These calculated values have been blurred a little, so none is exact

| Crystal | System | Theory | Pair binding energy for Ti_Hf (q = 0) + Zr_Hf (q = 0) -> (Ti_Hf–Zr_Hf) (q = 0) (positive if bound) [eV] |
|---|---|---|---|
| monoclinic HfO₂ | Zr at the Hf position adjacent to Ti at the Hf position | approximate HSE | 0.11 |